Within ML-r2SCAN meta-GGA, a dilute solid solution of manganese in hexagonal hafnium (Hf) [P6<sub>3</sub>/mmc, No. 194] is found to have a heat of solution from its element of 0.42 eV. A dilute solid solution of indium in cubic iron (Fe) [Im-3m, No. 229] was studied in ML-r2SCAN meta-GGA, where its heat of solution from its element equals 1.20 eV. Within ML-r2SCAN meta-GGA, a dilute solid solution of iron in fcc copper is found to have a heat of solution from its element of 0.73 eV. A dilute solid solution of copper in hexagonal zirconium (Zr) [P6<sub>3</sub>/mmc, No. 194] was studied in ML-r2SCAN meta-GGA, where its heat of solution from its element equals 0.58 eV.